Estimated by a model fitted to DFT

Crystal & Space group & System & Method & Remark & Result \\
\hline
wurtzite GaN & P6$_3$mc & complex formed by a Te substitutional on N and an interstitial Li atom (Te$_{\mathrm{N}}$–Li$_{\mathrm{i}}$) & ML-estimated DFT-HSE06 & - & pair binding energy (Fermi energy at the valence band edge, energy released on pairing) -0.36 eV \\
rock-salt MgO & Fm-3m & vacancy-mediated I diffusion on the O sublattice, 3+ charge state & ML-DFT-r2SCAN & - & migration barrier 2.91 eV \\
zinc-blende InP & F-43m & complex formed by a Nb substitutional on In and an interstitial F atom (Nb$_{\mathrm{In}}$–F$_{\mathrm{i}}$) & estimated DFT-HSE06 & - & pair binding energy (neutral pair from neutral constituents, energy released on pairing) 1.36 eV \\
baddeleyite-type HfO$_2$ & - & complex formed by a N substitutional on O and a Sc substitutional on Hf (NO–ScHf) & ML-DFT-HSE06 & shallow levels aren't counted & transition level ε(4+/3+) measured from the VBM 0.75 eV \\
alpha-quartz SiO2 & P3221 & Be on Si's site next to S on O's site & ML-DFT-HSE06 & shallow levels aren't counted & transition level ε(2+/+) measured from the VBM 1.48 eV \\
wurtzite AlN & P6$_3$mc & vacancy-mediated Fe diffusion on the Al sublattice, 2- charge state & ML-predicted DFT-r2SCAN & - & migration barrier 2.48 eV \\
zinc-blende GaAs & F-43m & complex formed by a F substitutional on As and a La substitutional on Ga (FAs–LaGa) & ML-DFT-HSE06 & shallow levels aren't counted & transition level ε(0/2-) measured from the VBM 1.26 eV \\
alpha-SnO & - & complex formed by a Be substitutional on Sn and a F substitutional on O (BeSn–FO) & ML-DFT-HSE06 & - & pair binding energy ((Be$_{\mathrm{Sn}}$-F$_{\mathrm{O}}$)$^{+}$ from Be$_{\mathrm{Sn}}^{0}$ + F$_{\mathrm{O}}^{+}$, energy released on pairing) 0.3 eV \\
monoclinic ZrO2 & P21/c & Li on Zr's site next to W on Zr's site & estimated DFT-HSE06 & shallow levels aren't counted & transition level ε(2-/3-) measured from the VBM 4.22 eV \\
sinoite (Si$_2$N$_2$O) & - & complex formed by an As substitutional on N and a S substitutional on O (AsN–SO) & ML-DFT-HSE06 & shallow levels aren't counted & transition level ε(0/2-) measured from the VBM 6 eV \\
β-Si$_3$N$_4$ & P6$_3$/m & complex formed by a missing N atom and an interstitial O atom (v$_{\mathrm{N}}$–O$_{\mathrm{i}}$) & ML-estimated DFT-HSE06 & shallow levels aren't counted & transition level ε(+/-) measured from the VBM 1.88 eV \\
zinc-blende ZnS & F-43m & interstitial Al diffusion, 3+ charge state & ML-predicted DFT-r2SCAN & - & migration barrier 1.62 eV \\
c-Si & - & complex formed by substitutional Pd and an interstitial Co atom (Pd$_{\mathrm{Si}}$–Co$_{\mathrm{i}}$) & ML-estimated DFT-HSE06 & - & pair binding energy ((Pd$_{\mathrm{Si}}$-Co$_{\mathrm{i}}$)$^{+}$ from Pd$_{\mathrm{Si}}^{0}$ + Co$_{\mathrm{i}}^{+}$, energy released on pairing) 0.6 eV \\
molybdenite (MoS$_2$) & P6$_3$/mmc & complex formed by a N substitutional on S and an interstitial K atom (N$_{\mathrm{S}}$–K$_{\mathrm{i}}$) & estimated DFT-HSE06 & - & pair binding energy ((N$_{\mathrm{S}}$-K$_{\mathrm{i}}$)$^{0}$ from N$_{\mathrm{S}}^{-}$ + K$_{\mathrm{i}}^{+}$, energy released on pairing) 0.71 eV \\
hexagonal La2O3 & P-3m1 & Ba on La's site next to C on O's site & ML-estimated DFT-HSE06 & - & pair binding energy (Fermi energy at the conduction band edge, energy released on pairing) -0.51 eV \\
C & Fd-3m & Ga on C's site next to a vacancy of C & ML-predicted DFT-HSE06 & - & pair binding energy ((Ga$_{\mathrm{C}}$-v$_{\mathrm{C}}$)$^{+}$ from Ga$_{\mathrm{C}}^{0}$ + v$_{\mathrm{C}}^{+}$, energy released on pairing) 7.43 eV \\
zinc-blende ZnSe & F-43m & interstitial Fe diffusion, 2+ charge state & ML-DFT-r2SCAN & - & migration barrier 0.6 eV \\
4H-SiC & P63mc & Mg on Si's site next to interstitial Be & ML-DFT-HSE06 & shallow levels aren't counted & transition level ε(+/0) measured from the VBM 0.22 eV \\
bixbyite Sc$_2$O$_3$ & - & complex formed by a missing Sc atom and an interstitial Ni atom (v$_{\mathrm{Sc}}$–Ni$_{\mathrm{i}}$) & ML-estimated DFT-HSE06 & shallow levels aren't counted & transition level ε(-/2-) measured from the VBM 3.33 eV \\
HfZrO$_4$ & Pc & complex formed by a Be substitutional on Hf and a Sc substitutional on Hf (BeHf–ScHf), chemically ordered alloy & ML-DFT-HSE06 & shallow levels aren't counted & transition level ε(+/0) measured from the VBM 0.85 eV \\
corundum (Al$_2$O$_3$) & - & complex formed by a Be substitutional on Al and a C substitutional on O (BeAl–CO) & ML-estimated DFT-HSE06 & shallow levels aren't counted & transition level ε(2-/3-) measured from the VBM 5.41 eV \\
alpha-quartz GeO$_2$ & P3$_1$21 & complex formed by a Zr substitutional on Ge and an interstitial N atom (Zr$_{\mathrm{Ge}}$–N$_{\mathrm{i}}$) & ML-predicted DFT-HSE06 & - & pair binding energy ((Zr$_{\mathrm{Ge}}$-N$_{\mathrm{i}}$)$^{+}$ from Zr$_{\mathrm{Ge}}^{0}$ + N$_{\mathrm{i}}^{+}$, energy released on pairing) 0.53 eV \\
wurtzite BeO & P6$_3$mc & complex formed by an interstitial Co atom and an interstitial Fe atom (Co$_{\mathrm{i}}$–Fe$_{\mathrm{i}}$) & ML-estimated DFT-HSE06 & shallow levels aren't counted & transition level ε(0/-) measured down from the CBM 2.07 eV \\
bixbyite In2O3 & Ia-3 & Ge on In's site next to Re on In's site & ML-estimated DFT-HSE06 & - & pair binding energy (Fermi energy at mid-gap, energy released on pairing) -0.74 eV \\
zircon-type ZrSiO$_4$ & I4$_1$/amd & interstitial Sn diffusion, 2+ charge state & surrogate DFT-HSE06 & - & migration barrier 0.62 eV \\
rhombohedral LaAlO$_3$ & R-3c & interstitial Fe diffusion, 3+ charge state & ML-predicted DFT-r2SCAN & - & migration barrier 2.14 eV \\
BN & F-43m & complex formed by a Sn substitutional on B and an Y substitutional on B (SnB–YB) & ML-predicted DFT-HSE06 & - & pair binding energy ((Sn$_{\mathrm{B}}$-Y$_{\mathrm{B}}$)$^{+}$ from Sn$_{\mathrm{B}}^{+}$ + Y$_{\mathrm{B}}^{0}$, energy released on pairing) -0.06 eV \\
zinc-blende SiGe & F-43m & Na on Si's site next to a vacancy of Ge, an ordered alloy & ML-predicted DFT-HSE06 & - & pair binding energy (Fermi energy at mid-gap, energy released on pairing) 2.7 eV \\
2H-WSe$_2$ & P6$_3$/mmc & complex formed by a Re substitutional on W and an interstitial Co atom (Re$_{\mathrm{W}}$–Co$_{\mathrm{i}}$) & ML-predicted DFT-HSE06 & - & pair binding energy (Fermi energy at mid-gap, energy released on pairing) -0.33 eV \\
diamond-cubic Ge & Fd-3m & complex formed by an interstitial C atom and an interstitial Cl atom (C$_{\mathrm{i}}$–Cl$_{\mathrm{i}}$) & ML-DFT-HSE06 & - & pair binding energy ((C$_{\mathrm{i}}$-Cl$_{\mathrm{i}}$)$^{+}$ from C$_{\mathrm{i}}^{0}$ + Cl$_{\mathrm{i}}^{+}$, energy released on pairing) 1.33 eV \\
cubic Y$_2$O$_3$ & - & complex formed by a Ca substitutional on Y and an interstitial F atom (Ca$_{\mathrm{Y}}$–F$_{\mathrm{i}}$) & ML-estimated DFT-HSE06 & - & pair binding energy ((Ca$_{\mathrm{Y}}$-F$_{\mathrm{i}}$)$^{2-}$ from Ca$_{\mathrm{Y}}^{-}$ + F$_{\mathrm{i}}^{-}$, energy released on pairing) -0.12 eV \\
rutile (TiO$_2$) & - & complex formed by a Ga substitutional on Ti and an interstitial Cr atom (Ga$_{\mathrm{Ti}}$–Cr$_{\mathrm{i}}$) & ML-DFT-HSE06 & shallow levels aren't counted & transition level ε(+/0) measured from the VBM 2.39 eV \\